Calculated results with some random noise added

approximate DFT-HSE06 run on baddeleyite (ZrO2), nearest-neighbor Cl_O–H_i pair (remark: at or just beyond a band edge in HSE06) finished: double acceptor level (-1/-2) above Ev = 4.83 eV